Output of a DFT surrogate for known or invented materials (not simulated directly)

Calculations on GeIn9Al2 (space group P4/mmm) with ML-r²SCAN yield a plasmonic quality factor −ε1/ε2 at 633 nm of 2.41.